Estimates, from a fitted model

Columns: ML-estimated E_g [eV]; ML-estimated linear thermal expansion coefficient [ppm/K]
Zn₀.₉₆Cd₀.₀₄Se: 2.60 7.9
GaAg₃N₂: 0.82 13
PrTeI: 1.91 18
Al₀.₀₃Ga₀.₉₇Sb: 0.75 6.4
MgSi2Ag4Se6: 1.98 11
Sm₇KS₁₁: 2.41 13
In₂Na₂SiO₆: 4.01 11
ordered Co₂Mg₀.₅Zn₀.₅O₄: 2.05 7.8
orthorhombic Eu₃PO₇ (space group C222₁, no. 20): 3.12 9
NiLaIO: 2.20 16
Fe₂.₆₆Bi₂.₃₄S₇: 0.56 13
TmS2CdBr: 2.93 13
Li₂ZnGe₂S₆: 3.33 11
Cu₂EuI₄: 2.55 20
Rb₂PdC₁.₈N₀.₂: 2.65 22
ErH3: 2.55 13
CdTeO₄: 3.07 8
ZnAg₂GeS₄: 2.54 6.6
Hf1.9Ti0.1O4: 4.62 6.2
Ag1.4Cs0.6O: 2.14 22
MnY₂O₆: 1.61 9
Dy₁.₇Tm₀.₃O₃: 5.14 8
Mo₀.₈₂W₀.₁₈S₀.₁O₁.₉: 1.30 6.1
LiIn₀.₉₂Ga₀.₀₈S₂: 3.48 10
Ti₀.₉₂Hf₀.₀₈O₂: 3.16 7.0
HgEuSiSe₄: 2.16 13
Cu₃NbS₃.₁₄Se₀.₈₆: 2.41 11
MnZnH4O2F5: 3.72 16
AsNa₀.₈₅O₄Rb₀.₁₅Si: 4.93 20
Mg₀.₃Mn₀.₇GeN₂: 2.70 5.3
ordered Rb₀.₅Cs₀.₅F: 9.82 31
MnYb₃Rb₃Cs₆Br₂₀: 2.74 28